Surrogate-model predictions

1. 4H-SiC, Pt on C's site next to interstitial H: ML-predicted HSE06 (remark: shallow levels aren't counted) position of the 0/-1 level above the VBM 2.07 eV
2. alpha-GaN, Sr replacing a Ga atom next to W substituting for Ga: ML-estimated HSE06 (remark: shallow levels aren't counted) +2/+1 thermodynamic level (from VBM) 1.72 eV
3. wurtzite BeO (P63mc), vacancy of O next to interstitial C: surrogate HSE06 (remark: shallow levels aren't counted) location of ε(0/-1) above the valence band edge 6.33 eV
4. bixbyite In2O3, Zn on In's site next to interstitial Li: ML-HSE06 (remark: shallow levels aren't counted) ε(+1/0) above the valence band maximum 0.42 eV
5. α-Al2O3, W-on-Al substitution directly beside the C_Al substitutional defect: ML-estimated HSE06 (remark: shallow levels aren't counted) ε(-2/-3) referenced to the valence band edge 6.32 eV
6. c-Si, copper atom at an interstitial site next to interstitial copper: estimated HSE06 (remark: shallow levels aren't counted) +1/0 thermodynamic level (from VBM) 0.67 eV
7. HfSiO4 (I41/amd), Lu on Hf's site next to Ti on Si's site: ML-estimated HSE06 (remark: shallow levels aren't counted) ε(-2/-3) above the valence band maximum 6.97 eV
8. β-Ga2O3, sodium replacing a gallium atom paired with a V_Ga vacancy: ML-HSE06 (remark: shallow levels aren't counted) position of the +1/0 level above the VBM 1.34 eV